Machine-learning estimates, not calculations

Sn(100) coating on fluorite-type ThO2(111) by ML-estimated r2SCAN+rVV10 (remark: this method failed a lab check: a work of adhesion's change between two substrates) → work of separation 0.47 J/m²